Approximate values from a learned model for possibly hypothetical materials (not simulated directly).

| formula | space group | system | method | defect formation energy [eV] |
|---|---|---|---|---|
| MoN₄Sr₃ | Pbca, No. 61 | neutral N-site vacancy (V_N), N-rich growth conditions | ML-r2SCAN | 3.1 |
| Cl₈Si₃ | F4̄3c, No. 219 | neutral Si-site vacancy (V_Si), Si-rich growth conditions | ML-r²SCAN+rVV10 | 2.5 |
| ordered ZnTe₀.₂₅Se₀.₇₅ | P4̄3m, No. 215 | neutral Zn-site vacancy (V_Zn), Zn-rich growth conditions | ML-r²SCAN+rVV10 | 3.0 |
| AlMo3O6 | P-62m | neutral O vacancy, O-rich | ML-r2SCAN | 4.9 |
| PtCu5Al2 | Pbam | neutral Al vacancy, Al-rich | ML-r2SCAN | 1.8 |
| ordered W₀.₂₅Mo₀.₇₅N | P6₃mc, No. 186 | neutral N-site vacancy (V_N), N-rich growth conditions | ML-r2SCAN | 1.6 |
| CuLiNpSe₃ | Cmcm, No. 63 | neutral Cu-site vacancy (V_Cu), Cu-rich growth conditions | ML-r²SCAN+rVV10 | 1.0 |
| FeSiAsP | Pnma | neutral Fe vacancy, Fe-rich | ML-r2SCAN | 2.4 |
| Ni2MnZn | Fm-3m | neutral Ni vacancy, Ni-rich | ML-r2SCAN | 1.1 |
| BFeY | P4/nmm, No. 129 | neutral B-site vacancy (V_B), B-rich growth conditions | ML-r2SCAN | 2.5 |
| NiAuCuIn5 | Imm2 | neutral Ni vacancy, Ni-rich | ML-r2SCAN | 0.6 |
| Zr2MnIr4Si3 | P-4m2 | neutral Mn vacancy, Mn-rich | ML-r2SCAN | 1.5 |
| Y2GeO5 | P21/c | neutral Y vacancy, Y-rich | ML-r2SCAN | 13.9 |
| AgGaS₃Zn | Cm, No. 8 | neutral Ag-site vacancy (V_Ag), Ag-rich growth conditions | ML-r2SCAN | 0.7 |
| HfSiTe | I4/mmm, No. 139 | neutral Si-site vacancy (V_Si), Si-rich growth conditions | ML-r²SCAN+rVV10 | 2.0 |
| O₆PdSr₂ | P6/mmm, No. 191 | neutral Pd-site vacancy (V_Pd), Pd-rich growth conditions | ML-r2SCAN | 4.0 |
| Cr₂Cu₂PdS₆ | C2/m, No. 12 | neutral S-site vacancy (V_S), S-rich growth conditions | ML-r2SCAN | 1.8 |
| Cu₂Fe₂Ga₄S₃Se₆ | P2/m, No. 10 | neutral Se-site vacancy (V_Se), Se-rich growth conditions | ML-r²SCAN+rVV10 | 2.6 |
| CoLaP₂Ru | I4̄m2, No. 119 | neutral La-site vacancy (V_La), La-rich growth conditions | ML-r2SCAN | 3.8 |
| N₂Se₃ | R3̄m, No. 166 | neutral Se-site vacancy (V_Se), Se-rich growth conditions | ML-r²SCAN+rVV10 | 0.0 |
| Cu2Sb | P4/nmm | neutral Cu vacancy, Cu-rich | ML-r²SCAN+rVV10 | 0.1 |
| Fr2Cs3Si5F25 | R3m | neutral Si vacancy, Si-rich | ML-r2SCAN | 15.3 |
| Nb₂O₅ | P2₁/m, No. 11 | neutral Nb-site vacancy (V_Nb), Nb-rich growth conditions | ML-r²SCAN+rVV10 | 13.4 |
| Na2SrGeSe4 | I-42m | neutral Na vacancy, Na-rich | ML-r²SCAN+rVV10 | 2.8 |